A substitutional Sn impurity at the Ge site (Sn_{Ge}) in Sr2AlGeP in P21/m was studied in ML-r2SCAN+rVV10 with HSE06 band edges (remark: further charges may be stable), where its E(0/+1) - E_VBM equals 0.01 eV.
Se vacancy in YAsSe3O in P-1 was studied in ML-r2SCAN+rVV10 with HSE06 band edges (remark: further charges may be stable), where its E(0/+1) - E_VBM equals 0.50 eV.
A substitutional As impurity at the O site (As_{O}) in BaLa2O4 in Fd-3m was studied in ML-r2SCAN with HSE06 band edges (remark: further charges may be stable), where its E(0/+1) - E_VBM equals 2.31 eV.
Within ML-DD-RSH-CAM, a substitutional Zr impurity at the Se site (Zr_{Se}) in BiRhSe in P213 (remark: further charges may be stable) is found to have an E(0/+1) - E_VBM of 0.32 eV.
A native Cs interstitial (Cs_{i}) in CsBe4As3 in I-43m was studied in ML-HSE06 hybrid DFT (remark: further charges may be stable), where its E(0/+1) - E_VBM equals 1.47 eV.
A Te vacancy defect (Vac_{Te}) in Li4HfTe4 in I-42m was studied in ML-HSE06 hybrid DFT (remark: further charges may be stable), where its E(0/+1) - E_VBM equals 1.55 eV.
Interstitial O in La2Mo2O9 in P-1 was studied in ML-HSE06 hybrid DFT (remark: further charges may be stable), where its E(0/+1) - E_VBM equals 1.46 eV.
Within ML-HSE06 hybrid DFT, a substitutional Ta impurity at the W site (Ta_{W}) in GeW2S6 in P-1 (remark: further charges may be stable) is found to have an E(0/+1) - E_VBM of 0.01 eV.
Within ML-HSE06 hybrid DFT, interstitial I in Ra(OH)I in Pnma (remark: further charges may be stable) is found to have an E(0/+1) - E_VBM of 1.89 eV.
Within ML-r2SCAN with HSE06 band edges, a substitutional Mg impurity at the Cu site (Mg_{Cu}) in LaCuSe2 in P21/c (remark: further charges may be stable) is found to have an E(0/+1) - E_VBM of 1.76 eV.
Antisite Sb on the B sublattice (Sb_{B}) in BAlSb2 in R3m was studied in ML-r2SCAN+rVV10 with HSE06 band edges (remark: further charges may be stable), where its E(0/+1) - E_VBM equals 0.76 eV.
Within ML-HSE06 hybrid DFT, Al on Mg's site in Mg2CdSe3 in Cc (remark: further charges may be stable) is found to have an E(0/+1) - E_VBM of 2.88 eV.
Within ML-HSE06 hybrid DFT, Sr vacancy in Ba12SrO6(O2)7 in R-3 (remark: further charges may be stable) is found to have an E(0/+1) - E_VBM of 0.43 eV.
A substitutional N impurity at the Bi site (N_{Bi}) in BaMg2Bi2 in P-3m1 was studied in ML-r2SCAN+rVV10 with HSE06 band edges (remark: further charges may be stable), where its E(0/+1) - E_VBM equals 0.01 eV.
Within ML-HSE06 hybrid DFT, a native Mg interstitial (Mg_{i}) in Y4Mg9RhN11 in R-3 (remark: further charges may be stable) is found to have an E(0/+1) - E_VBM of 2.07 eV.
Within ML-HSE06 hybrid DFT, antisite S on the Mo sublattice (S_{Mo}) in WMoS4 in Cmm2 (remark: further charges may be stable) is found to have an E(0/+1) - E_VBM of 0.07 eV.
H vacancy in RbAgH3 in I4/mmm was studied in ML-DD-RSH-CAM (remark: further charges may be stable), where its E(0/+1) - E_VBM equals 1.72 eV.
Within ML-r2SCAN with HSE06 band edges, a substitutional N impurity at the O site (N_{O}) in Sr2CaO3 in P-3m1 (remark: further charges may be stable) is found to have an E(0/+1) - E_VBM of 1.20 eV.
A substitutional Ga impurity at the Mg site (Ga_{Mg}) in MgAs2O6 in P-31m was studied in ML-HSE06 hybrid DFT (remark: further charges may be stable), where its E(0/+1) - E_VBM equals 4.85 eV.
Within ML-r2SCAN with HSE06 band edges, a substitutional Mn impurity at the S site (Mn_{S}) in B8Te3S9 in P1 (remark: further charges may be stable) is found to have an E(0/+1) - E_VBM of 0.61 eV.
A F vacancy defect (Vac_{F}) in BaCuSF (barium copper sulfur fluoride) in P4/nmm was studied in ML-HSE06 hybrid DFT (remark: further charges may be stable), where its E(0/+1) - E_VBM equals 2.02 eV.
Within ML-HSE06 hybrid DFT, antisite P on the Al sublattice (P_{Al}) in Ra3AlP3 in Cmce (remark: further charges may be stable) is found to have an E(0/+1) - E_VBM of 0.84 eV.
A native Ag interstitial (Ag_{i}) in CsAgSe in I4/mmm was studied in ML-HSE06 hybrid DFT (remark: further charges may be stable), where its E(0/+1) - E_VBM equals 1.53 eV.
C on N's site in La5Mn3N8 in Cmcm was studied in ML-HSE06 hybrid DFT (remark: further charges may be stable), where its E(0/+1) - E_VBM equals 0.32 eV.
A native O interstitial (O_{i}) in Bi2MoO6 in Pca21 was studied in ML-r2SCAN with HSE06 band edges (remark: further charges may be stable), where its E(0/+1) - E_VBM equals 1.15 eV.
Within ML-r2SCAN with HSE06 band edges, antisite As on the Si sublattice (As_{Si}) in YbSiAs2 in I-42d (remark: further charges may be stable) is found to have an E(0/+1) - E_VBM of 0.67 eV.
Within ML-HSE06 hybrid DFT, a substitutional C impurity at the O site (C_{O}) in BaZrO3 (barium zirconate) in R-3c (remark: further charges may be stable) is found to have an E(0/+1) - E_VBM of 2.78 eV.
A substitutional I impurity at the O site (I_{O}) in Ag3AsO4 (silver arsenate) in Pmn21 was studied in ML-HSE06 hybrid DFT (remark: further charges may be stable), where its E(0/+1) - E_VBM equals 1.22 eV.
A substitutional O impurity at the N site (O_{N}) in BGa7N8 in Cm was studied in ML-HSE06 hybrid DFT (remark: further charges may be stable), where its E(0/+1) - E_VBM equals 3.43 eV.
A substitutional N impurity at the O site (N_{O}) in Ba3In2O6 in I4/mmm was studied in ML-r2SCAN with HSE06 band edges (remark: further charges may be stable), where its E(0/+1) - E_VBM equals 0.67 eV.
A substitutional vanadium impurity at the Mg site in Mg5ZnO6 in C2/m was studied in ML-HSE06 hybrid DFT (remark: further charges may be stable), where its E(0/+1) - E_VBM equals 3.68 eV.
A substitutional Cd impurity at the Ag site (Cd_{Ag}) in 2H delafossite silver aluminate was studied in ML-HSE06 hybrid DFT (remark: further charges may be stable), where its E(0/+1) - E_VBM equals 2.33 eV.